Surrogate-model predictions

Q: What does ML-predicted HSE06 give for Te on N's site next to a vacancy of N in wurtzite AlN in P63mc?
A: The binding energy (positive if they attract) (Te_N(+1) + v_N(-1) → Te_N–v_N(0)) is 2.08 eV.

Task: estimate the ML-estimated HSE06 result for a nearest-neighbor F_{As}–P_{As} pair in AlAs (remark: shallow levels aren't counted).
Answer: transition level above valence band (0/-2) 1.88 eV